Surrogate-model predictions.

1. monoclinic Nb$_4$V$_2$Zn$_2$Ge$_3$C$_2$ (No. 12): ML-r2SCAN meta-GGA plasma energy ħω_p 2.63 eV
2. trigonal Nd$_7$Y$_7$VGa$_{15}$ (No. 156): ML-r2SCAN meta-GGA plasma energy ħω_p 1.91 eV
3. MgTaNi4 (F-43m): ML-r2SCAN meta-GGA plasma energy ħω_p 3.22 eV
4. ZnGa4Al15 (P4/mmm): ML-r2SCAN meta-GGA plasma energy ħω_p 9.91 eV